Ta₂CS (P3̄m1) by ML-r2SCAN -> G 42.4 GPa